calcium monoaluminate-II, Cl replacing O, at the allowed chemical potentials that minimize its formation energy by ML-r2SCAN with HSE06 band edges (remark: further charges may be stable) -> defect formation energy with E_F halfway between the VBM and CBM 0.92 eV
AgCrSnSe4 (Imma), Se on Ag's site, in the growth that favours it most by ML-r2SCAN+rVV10 with HSE06 band edges (remark: further charges may be stable) -> defect formation energy with E_F halfway between the VBM and CBM 1.13 eV
Ca3SnSe2S2 (P4/mmm), B interstitial by an ML model of the study of a defect (r2SCAN+rVV10, against HSE06's band edges) (remark: further charges may be stable) -> defect formation energy for a midgap Fermi level, minimized over the allowed atomic chemical potentials 3.24 eV
AgMg2AlSe4 (I-42m), H interstitial, at the allowed chemical potentials that minimize its formation energy by ML-r2SCAN+rVV10 with HSE06 band edges (remark: further charges may be stable) -> defect formation energy with E_F halfway between the VBM and CBM 1.84 eV
CaHfV2O8 (I-4m2), missing Hf atom, at the allowed chemical potentials that minimize its formation energy by ML-r2SCAN with HSE06 band edges (remark: further charges may be stable) -> defect formation energy with E_F halfway between the VBM and CBM 6.94 eV
Cd2TeSe (I-42d), F replacing Se, at the allowed chemical potentials that minimize its formation energy by ML-r2SCAN+rVV10 with HSE06 band edges (remark: further charges may be stable) -> defect formation energy with E_F halfway between the VBM and CBM 0.87 eV
CdMgSe2 (Cm), Cd on Mg's site, in the growth that favours it most by ML-r2SCAN+rVV10 with HSE06 band edges (remark: further charges may be stable) -> defect formation energy with E_F halfway between the VBM and CBM -0.03 eV
Zn3TeS2 (Cc), Ce replacing Zn, at the allowed chemical potentials that minimize its formation energy by ML-r2SCAN with HSE06 band edges (remark: further charges may be stable) -> defect formation energy with E_F halfway between the VBM and CBM 1.54 eV
TlScSiS4 (P2_1), H interstitial, at the allowed chemical potentials that minimize its formation energy by ML-r2SCAN with HSE06 band edges (remark: further charges may be stable) -> defect formation energy with E_F halfway between the VBM and CBM 1.36 eV
Sb3OsO4F13 (P-1), Si replacing Sb, at the allowed chemical potentials that minimize its formation energy by ML-r2SCAN with HSE06 band edges (remark: further charges may be stable) -> defect formation energy with E_F halfway between the VBM and CBM 1.98 eV
Cu6As4S9 (P1), Mo replacing As, at the allowed chemical potentials that minimize its formation energy by ML-r2SCAN with HSE06 band edges (remark: further charges may be stable) -> defect formation energy with E_F halfway between the VBM and CBM 2.54 eV
Zn2Si4Ge2As7P (C2), P antisite on the Si site, at the allowed chemical potentials that minimize its formation energy by ML-r2SCAN with HSE06 band edges (remark: further charges may be stable) -> defect formation energy with E_F halfway between the VBM and CBM 1.03 eV
Lu2Hf2O7 (lutetium hafnate) (P4_32_12), H interstitial by an ML model of the study of a defect (r2SCAN, against HSE06's band edges) (remark: further charges may be stable) -> defect formation energy for a midgap Fermi level, minimized over the allowed atomic chemical potentials 0.96 eV
V2O3(SeO3)2 (P21/c), Si on V's site, in the growth that favours it most by ML-r2SCAN+rVV10 with HSE06 band edges (remark: further charges may be stable) -> defect formation energy with E_F halfway between the VBM and CBM 2.33 eV
Ga7AlO12 (P-1), H interstitial by an ML model of the study of a defect (r2SCAN, against HSE06's band edges, with one trapped carrier's self-interaction removed) (remark: further charges may be stable) -> defect formation energy for a midgap Fermi level, minimized over the allowed atomic chemical potentials 0.18 eV
Sr6CaZr(BO3)6 (R-3), Pd replacing Ca, at the allowed chemical potentials that minimize its formation energy by ML-r2SCAN with HSE06 band edges (remark: further charges may be stable) -> defect formation energy with E_F halfway between the VBM and CBM 1.01 eV
MgZnSn2As4 (I-4), Li on Zn's site by an ML model of the study of a defect (r2SCAN+rVV10, against HSE06's band edges) (remark: further charges may be stable) -> defect formation energy for a midgap Fermi level, minimized over the allowed atomic chemical potentials 0.47 eV
chalcopyrite BeSnP2, Sb replacing Sn by an ML model of the study of a defect (r2SCAN, against HSE06's band edges) (remark: further charges may be stable) -> defect formation energy for a midgap Fermi level, minimized over the allowed atomic chemical potentials 1.06 eV
RbTaNb2O8 (Cmcm), missing O atom, at the allowed chemical potentials that minimize its formation energy by ML-r2SCAN with HSE06 band edges (remark: further charges may be stable) -> defect formation energy with E_F halfway between the VBM and CBM -0.88 eV
PbNb2O6 (C2/c), Cl on O's site by an ML model of the study of a defect (r2SCAN, against HSE06's band edges) (remark: further charges may be stable) -> defect formation energy for a midgap Fermi level, minimized over the allowed atomic chemical potentials 1.14 eV
AgCd2FeSe4 (I-42m), Cd on Ag's site, in the growth that favours it most by ML-r2SCAN+rVV10 with HSE06 band edges (remark: further charges may be stable) -> defect formation energy with E_F halfway between the VBM and CBM 0.05 eV
Na5Pr4Si4O16F (I-4), Ca on Pr's site, in the growth that favours it most by ML-r2SCAN with HSE06 band edges (remark: further charges may be stable) -> defect formation energy with E_F halfway between the VBM and CBM -0.20 eV
BiRhS (P2_13), Se replacing S, at the allowed chemical potentials that minimize its formation energy by ML-r2SCAN with HSE06 band edges (remark: further charges may be stable) -> defect formation energy with E_F halfway between the VBM and CBM 0.08 eV
Ba2SnO4 (I4/mmm), Ca on Ba's site, in the growth that favours it most by ML-r2SCAN with HSE06 band edges (remark: further charges may be stable) -> defect formation energy with E_F halfway between the VBM and CBM 0.88 eV